Q: What does ML-DFT-r2SCAN give for Ni4CoGa5 (space group P4/mmm)?
A: The imaginary dielectric function ε2(633 nm) is 10.3.